Estimates, from a fitted model

# ML-estimated band gap [eV]
O8Sb2TmYb 4.03
CoCs6S4 (P63mc) 2.10
RbCoAs2O7 (P-1) 2.70
Fe0.7Co0.3V2O4 1.06
potassium bismuth zirconium sulfide KBiZr2S6 1.52
Co2Nb2Ni2O16Ti3 1.97
GeMg2S7Yb2 2.18
ScCuHgO3 2.55
Al0.85Ga0.15As0.2Sb0.8 1.43
Sr2ReGeO6 1.48
Ir2O8Ti 0.87
manganese indium cobalt oxide MnIn2CoO6 1.41
rhombohedral Be0.6Ba1.4GeO4 (R-3) 5.38
As3BiK4Se7 1.15
Sr3MnO4 2.95
Tb0.12GdEu1.88IO4 2.30